Approximate values: calculated results with some random noise added.

Density functional theory with approximate HSE06 hybrid DFT puts the association energy ((Mn_Ga-Si_Ga)^{••} from Mn_Ga^{•} + Si_Ga^{•}, > 0 is attractive) for the silicon–manganese complex (Si_Ga–Mn_Ga) in GaN (gallium nitride) at about -0.1 eV.
Our approximate HSE06 hybrid DFT estimate of the association energy (Fermi level at the valence band maximum, > 0 is attractive) for the arsenic–arsenic complex (As_C–As_C) in C (carbon) (Fd-3m, No. 227) is about -2.76 eV.
Note on the boron–aluminum complex (B_Si–Al_Si) in Si (silicon): association energy (Fermi level at the conduction band minimum, > 0 is attractive) with approximate HSE06 hybrid DFT is about -0.22 eV.
As for the carbon–boron complex (C_Si–B_Si) in zinc blende Si0.5Ge0.5 (F-43m, No. 216, an ordered alloy) (remark: B_Si–C_Si(-1) can rearrange into a lower defect; B_Si(-1) can rearrange into a lower defect; C_Si(0) can rearrange into a lower defect), the association energy ((B_Si-C_Si)′ from B_Si′ + C_Si^{×}, > 0 is attractive) with approximate r2SCAN meta-GGA comes out at about -0.11 eV.
Turning to the vacancy–carbon complex (V_Ge–C_Ge) in Ge (germanium), the approximate HSE06 hybrid DFT association energy (Fermi level at the conduction band minimum, > 0 is attractive) amounts to -0.53 eV.
The table lists the approximate PBE0 association energy ((Ca_Al-V_O)^{×} from Ca_Al′ + V_O^{•}, > 0 is attractive) for Ca on Al's site next to a vacancy of O in alpha-Al2O3 (R-3c) as 1.68 eV.
